None of the values below was calculated or measured; each is a machine-learned estimate of what the named method would yield. Some random noise has been added.

In this work, the association energy (energy released on pairing, with all species neutral) for one Au atom in an interstitial position next to a single Sc interstitial in GeO2 (P42/mnm) at the ML-estimated HSE06 level is 1.41 eV.
System: an empty In lattice site paired with vanadium occupying one In site at nearest-neighbour distance in In2O3 (Ia-3); functional: ML-estimated HSE06; binding energy (cost of moving the two defects far apart, all species neutral): 3.67 eV.
We report the ML-estimated HSE06 neutral complex binding energy for a single Sb atom replacing Cu and W at a site normally held by Cu side by side in Cu2O as 2.14 eV.
Modelling an extra Fe atom between lattice sites and Bi substituting for O side by side in CeO2 with ML-estimated HSE06, one finds that the binding energy (neutral pair relative to its separate neutral parts, positive if bound) is about 1.8 eV.
For Sb substituting for W directly beside substitutional Si on the W site in bulk 2H-WS2, the pair binding energy (neutral charge states, negative if unbound) at the ML-estimated HSE06 level of theory is 0.1 eV.
As for a defect pair in monolayer MoTe2 with an adsorbed Pd atom next to the As-on-Te substitution, the binding energy (neutral pair relative to its separate neutral parts, positive if bound) with ML-estimated HSE06 comes out at 2.1 eV.
In the case of an added C atom on top of the layer and substitutional C on the Mo site in adjacent positions in the monolayer MoS2 lattice, the pair binding energy (energy of the isolated neutral defects minus that of the neutral pair) from ML-estimated HSE06 is 3.07 eV.
The ML-estimated HSE06 prediction for the association energy (energy released on pairing, with all species neutral) of an extra Ag atom on the monolayer captured by a vacancy on the Se sublattice in monolayer WSe2 is about 2.67 eV.
Result for the nearest-neighbour configuration of one Bi atom in place of a host Zr atom and the H interstitial in ZrO2 (P21/c) (remark: all defects neutral), ML-estimated HSE06 level, pair binding energy: 1.95 eV.
Applied to a complex of a single vanadium interstitial and one Ta atom in an interstitial position at nearest-neighbour separation in wurtzite ZnO, ML-estimated HSE06 gives the binding energy (energy released when two neutral defects form a neutral pair) as 0.76 eV.
With exchange and correlation described by ML-estimated HSE06, the neutral binding energy (referenced to the two isolated neutral defects, positive if pairing is favoured) for one Mn atom in an interstitial position paired with one Ti atom in an interstitial position at nearest-neighbour distance in AlN is 1.74 eV.
Estimated complex binding energy (sum of the two neutral formation energies minus that of the neutral pair) for C substituting for Sn and a vacancy on the Sn sublattice on neighbouring sites in SnO2 (ML-estimated HSE06): 0.9 eV.
ML-estimated HSE06 predicts the neutral-state binding energy for Se substituting for C immediately neighbouring Sb substituting for Si in 3C-SiC to be 0.1 eV.
For reference, the ML-estimated HSE06 binding energy (drop in energy from two distant neutral defects to one neutral pair) for Ti at a site normally held by Sn with one Cl atom in an interstitial position as its nearest neighbour in SnO2 is 1.50 eV.
The value we adopt for the ML-estimated HSE06 binding energy (separated minus paired, all defects neutral) of the Si-on-S substitution in the first coordination shell of one O atom in an interstitial position in MoS2 (P63/mmc) is 1.9 eV.
The ML-estimated HSE06 pair binding energy (neutral charge states, negative if unbound) for the Ru-on-Ga substitution and Ru occupying one In site in adjacent positions in the In0.5Ga0.5As, with In and Ga in alternate (001) planes (the real alloy is mostly random) lattice is about 0.2 eV.
